Crystal  Theory  Schottky barrier to the conduction band [eV]
MgGa<sub>2</sub>O<sub>4</sub>(001) covered by Co(0001)  ML-r2SCAN+rVV10 with HSE06 band edges  1.63
Ag(001) on Li-ended LiAlO2(101) (γ-LiAlO2 structure)  ML-r2SCAN+rVV10 with HSE06 band edges  2.90